## Sr4Sb2O [#139], neutral Va_Sr center, Sr-rich chemical potentials
ML-r2SCAN+rVV10 results
formation energy E_f: 3.69 eV

## CoTiF6 [#148]
ML-r2SCAN+U results
m_e*: 29 m₀